# Predictions of a model fitted to DFT for real and hypothetical materials (not simulated directly)

Compound, Symmetry, System, Functional, Energy to exchange two nearby atoms [eV]
chalcopyrite-ordered InGaAs2, -, "gallium–indium anti-site defect pair, charge: 0", ML-r2SCAN+rVV10, 0.07
Nb2Co, "I4/mcm, No. 140", "cobalt–niobium anti-site defect pair, charge: 0", ML-r2SCAN meta-GGA, 2.00
Zr3Al4Cu5NiPt, "Cm, No. 8", "aluminum–platinum anti-site defect pair, charge: 0", ML-r2SCAN meta-GGA, 1.01
K2Zn2ZrS5, "Cmc21, No. 36", "zirconium–zinc anti-site defect pair, charge: 0", ML-r2SCAN+rVV10, 1.47
Lu2Se3, "C2/m, No. 12", "lutetium–selenium anti-site defect pair, charge: 0", ML-r2SCAN+rVV10, 8.89
MgPt5Ge, "P4/mmm, No. 123", "magnesium–platinum anti-site defect pair, charge: 0", ML-r2SCAN meta-GGA, 1.54
Ba4Hf3TiO12, "Pnma, No. 62", "titanium–hafnium anti-site defect pair, charge: 0", ML-r2SCAN meta-GGA, 0.12
LaCo2B2O, "I4/mmm, No. 139", "boron–cobalt anti-site defect pair, charge: 0", ML-r2SCAN meta-GGA, 3.05
SrNi4Sb2, "I4/mcm, No. 140", "nickel–antimony anti-site defect pair, charge: 0", ML-r2SCAN meta-GGA, 2.44
Sr3TiTa4O15, "Pc, No. 7", "titanium–strontium anti-site defect pair, charge: 0", ML-r2SCAN meta-GGA, 3.42
Sr2CeTa4MoN11, I4/mmm, "Ta and N on each other's sites, charge: 0", ML-r2SCAN meta-GGA, 7.74
Y5Ir2, "C2/c, No. 15", "iridium–yttrium anti-site defect pair, charge: 0", ML-r2SCAN meta-GGA, 4.75
CuAl3O6, "P-1, No. 2", "copper–aluminum anti-site defect pair, charge: 0", ML-r2SCAN meta-GGA, 0.58
In3Rh4Si4, "I-43m, No. 217", "silicon–rhodium anti-site defect pair, charge: 0", ML-r2SCAN meta-GGA, 2.23
La2Zr5SiSb7, "Cmcm, No. 63", "silicon–antimony anti-site defect pair, charge: 0", ML-r2SCAN meta-GGA, 0.98
Cr2(HPO3)3, "P63/m, No. 176", "hydrogen–oxygen anti-site defect pair, charge: 0", ML-r2SCAN+U, 2.29